Formula	Method	Remark	Work of separation W$_{sep}$ [J/m^2]
Zr (0001) deposited on diamond-type C (110)	ML-r²SCAN+rVV10	this method failed a lab check	5.6
TiN (001) deposited on Si-terminated RuSi (111)	ML-r²SCAN+rVV10	this method failed a lab check	1.9
Al(001) on Si-ended Ti3SiC2(0001) (312 MAX structure)	ML-r²SCAN+rVV10	this method failed a lab check	2.4
La (001) deposited on LaAlO$_{3}$ (11$\bar{2}$0)	ML-r²SCAN+rVV10	this method failed a lab check	1.6